Q: What does ML-HSE06 give for NiTi(PO4)2 in R3?
A: The birefringence magnitude is 0.021.